| compound | symmetry | system | theory | remark | result |
|---|---|---|---|---|---|
| GaAs/ZnxCd1−xS (x = 0.1875) heterojunction, coherently strained to (001)-oriented AlAs | - | - | ML-HSE06+SOC | this method failed a lab check | conduction band offset of Zn0.1875Cd0.8125S with respect to GaAs -0.45 eV |
| orthorhombic ErOsB2 | Pnma | - | ML-DFT (r2SCAN) | 4f levels left out | predicted energy gap 0.00 eV |
| Pb(111)/ML Sb2Te3 junction | - | - | ML-r2SCAN+rVV10 with HSE06 band edges | this method failed a lab check | electron injection barrier -0.25 eV |
| tetragonal TaW4Pb(114) surface | P4/nmm | - | ML-DFT (r2SCAN) | - | surface energy σ 1.80 J/m² |
| hexagonal YSi2(10-11) deposited on rhombohedral B(10-11) | - | - | ML-r2SCAN+rVV10 with HSE06 band edges | this method failed a lab check | electron injection barrier 1.47 eV |
| body-centered cubic Mo | - | dilute limit of Hf doping | ML-DFT (r2SCAN) | - | solution energy relative to the elemental solute -0.46 eV |
| orthorhombic LaNi4O12 | Fmmm | - | ML-r2SCAN+U | - | plasma energy 1.64 eV |
| a-(La2O3)0.87(P2O5)0.13 | - | - | ML-r2SCAN+rVV10 | a learned potential made the glass | density 5.92 g/cm3 |
| cubic Co4SnSe8 | F-43m | - | ML-r2SCAN+rVV10 | without LO-TO splitting | highest-frequency Γ mode without LO–TO splitting 292 1/cm |
| cubic TlI | F-43m | - | ML-r2SCAN+rVV10 | - | predicted energy gap 2.68 eV |
| monoclinic MgMoO4 | P2/c | - | ML-r2SCANh | - | predicted energy gap 3.77 eV |
| Sc3WN5 | Pnma | (001) surface | ML-DFT (r2SCAN) | - | ionization energy 5.40 eV |
| amorphous Ge17Si9Se74 | - | - | an ML model of a learned potential | - | density 3.66 g/cm3 |
| Sc2Cr | I4/mcm | - | ML-DFT (PBEsol) | - | shear modulus G 23.2 GPa |
| hexagonal Mg(0001) deposited on orthorhombic GeS(100) | - | - | ML-r2SCAN+rVV10 with HSE06 band edges | this method failed a lab check | electron injection barrier 0.68 eV |
| monoclinic YCu2ScTe2Se2 | P21/m | Li_i | an ML model of the study of a defect (r2SCAN, against HSE06's band edges) | further charges may be stable | defect formation energy for a midgap Fermi level, minimized over the allowed atomic chemical potentials 0.90 eV |
| cubic Si27As4(110) surface | I-43m | - | ML-DFT (r2SCAN) | - | ionization energy 5.06 eV |
| a-Nb14Te54Se32 | - | - | ML-r2SCAN+rVV10 | a learned potential made the glass | per-atom formation energy -0.15 eV atom⁻¹ |
| monoclinic C11H15Cl6NO3(001) surface | P21 | - | ML-r2SCAN+rVV10 | - | ionization energy 6.16 eV |
| a-(SiO2)0.825(K2O)0.058(MgO)0.063(GeO2)0.053 | - | - | ML-DFT (r2SCAN) | a learned potential made the glass | static dielectric constant 4.82 |
| a-Ti27Se73 | - | - | ML-r2SCAN with HSE06's shift | a learned potential made the glass; this method failed a lab check | predicted optical gap E_opt from Tauc extrapolation 1.57 eV |
| monoclinic BaCaGeS4 | P2/m | at 300 K | ML-r2SCAN+rVV10 | - | isotopically pure κph 1.07 W m-1 K-1 |
| Nb3In/Si(111) interface | - | - | ML-DFT (r2SCAN) | - | specific interface energy γi -0.03 J/m² |
| β-(AlxGa1−x)2O3 (x = 0.75)/β-AlGaO3 heterojunction, coherently strained to (010)-oriented β-Al0.25Ga1.75O3 | - | - | an ML model of a dielectric-dependent hybrid+SOC | this method failed a lab check | valence band offset of β-Al1.5Ga0.5O3 with respect to β-AlGaO3 -0.13 eV |